NiAs on InAs(001) / ML-DFT (r2SCAN) / interface energy: 0.91 J/m²
Nb4N5 on AlAs(001) / ML-DFT (r2SCAN) / interface energy: 1.27 J/m²
hexagonal MoSe2(0001) with an orthorhombic ZrGeTe4(010) overlayer / ML-r2SCAN+rVV10 (remark: this method failed a lab check) / work of separation: 0.23 J/m²
Tl-doped Ag at 800 K / ML-DFT (r2SCAN) / free energy of segregation to grain boundaries: -0.23 eV
Ta5B6 on InAlAs2(001) / ML-DFT (r2SCAN) / interface energy: 1.75 J/m²
O5 Pb3 Ti1 [P21, No. 4], (10-2) slab / ML-DFT (r2SCAN) / surface energy: 0.35 J/m²
β-TeO3(01-12) with a cubic Rb2S(111) overlayer / ML-r2SCAN+rVV10 (remark: this method failed a lab check) / work of separation: 1.04 J/m²
Cu3 Nb1 Te4 [P-43m, No. 215], substitutional Cr on the Nb site, under the most favorable growth conditions for the defect / ML-r2SCAN+rVV10 with HSE06 band edges (remark: further charges may be stable) / formation energy with Fermi level in mid gap: 0.45 eV
Ba1 Cu1 Rh2 [P4/nmm, No. 129], (102) slab / an ML model of the study of adsorption in HSE06+D4 (starting from r2SCAN+rVV10's structures) / adsorption energy of H by HSE06+D4: -0.85 eV
MgCuO2 [P4/mmm], Mg migration by the vacancy mechanism, charge: 2, path: the easiest / ML-r2SCAN on a learned potential's paths / migration barrier: 1.52 eV
Al2 Mg1 [C2/m, No. 12] / ML-DFT (r2SCAN) / bulk modulus: 68 GPa
amorphous Zn34In32Sn17W17 oxide / ML-DFT (r2SCAN) (remark: a learned potential made the glass) / static dielectric constant: 15.7
Al16 Bi1 Sb7 Sr12 [C2/m, No. 12] / ML-r2SCAN+rVV10 / shear modulus: 30.0 GPa
lanthanum phosphate [Pnma, No. 62], (100) slab, from the bulk band edges / ML-DFT (r2SCAN) / ionization potential: 6.12 eV
As2 La1 S2 Se6 Y1 [P-1, No. 2] / ML-r2SCAN+rVV10 / shear modulus: 12.8 GPa
O24 P6 Se1 Sr10 [P-3, No. 147] / ML-DFT (r2SCAN) / mean linear thermal expansion at 300 K: 11.9 ppm/K
As1 Cd2 I1 [I-42d, No. 122] / ML-G0W0 with spin-orbit coupling / estimated band gap: 1.54 eV
PdPt3Si4 [Pm], (011) surface / ML-RPBE / adsorption energy of CO by RPBE: -0.53 eV
La3Si gate on amorphous SiO2 / ML-DFT (r2SCAN) (remark: a learned potential made the glass) / unrelaxed work of separation: 2.74 J/m²
BaNa4MgPt2O8 [P2] / ML-DFT (r2SCAN) / energy of formation: -1.73 eV per atom
ScNi2 on InAlAs2(001) / ML-r2SCAN with HSE06 band edges (remark: this method failed a lab check) / electron barrier: 0.34 eV
Cr1 F5 Ra1 [C2/c, No. 15] / ML-GW (G0W0@r2SCAN) / estimated band gap: 6.06 eV
C1 Ca2 [R-3m, No. 166], (0001) slab / ML-r2SCAN+rVV10 / surface energy: 0.45 J/m²
Be1 Mg31 Se31 Te1 [Cm, No. 8] / ML-HSEsol / estimated band gap: 3.27 eV
Y2PdP [R3m] / ML-r2SCAN+rVV10 / plasma frequency: 2.91 eV
HfOF2 [P21] / ML-DFT (r2SCAN) / electronic permittivity: 3.27
Cr1 F6 Mo1 [R-3, No. 148] / ML-r2SCAN+U / shear modulus: 32.9 GPa
C5 Ga2 N1 Ti2 V6 [P21/m, No. 11], (001) slab / ML-DFT (r2SCAN) / work function: 4.26 eV
AgC2N3 [P3121] / ML-r2SCAN and r2SCAN+rVV10 / electronic permittivity: 3.64
monolayer MoSe2 on NiAl(110) / ML-r2SCAN+rVV10 with HSE06 band edges (remark: this method failed a lab check) / electron barrier: 0.68 eV
In1 Nb4 Te8 [Cm, No. 8] / ML-r2SCAN+rVV10 / shear modulus: 26.3 GPa
F6 Ir1 Zn1 [R-3, No. 148], (01-12) slab, from the bulk band edges / ML-hybrid DFT (HSE06) / ionization potential: 9.22 eV